* BaBiSbF9 (space group R3m): ML-r2SCAN meta-GGA hole mass 10.9 m_e
* Y4Ni3O8 (space group P2): ML-r²SCAN+U hole mass 3.6 m_e
* KInS2 (space group C2/c): ML-r²SCAN+rVV10 hole mass 1.98 m_e
* CsBiCdTe3 (space group Cmcm): ML-r²SCAN+rVV10 hole mass 0.59 m_e